Predictions of a model fitted to DFT for possibly hypothetical materials (not first-principles results)

With ML-HSE06, we obtain for C14H16O4Se in P-1 a predicted VBM–CBM gap of 4.2 eV.
With ML-HSE06, we obtain for Al18 Mg3 W2 in Fd-3m a predicted VBM–CBM gap of 0.0 eV.